Surrogate-model predictions for materials that may not exist:

GaCrS₃ [Pnma, #62], temp. 300 K by ML-r²SCAN+rVV10 -> isochoric heat capacity 1.8 MJ/(m³ K)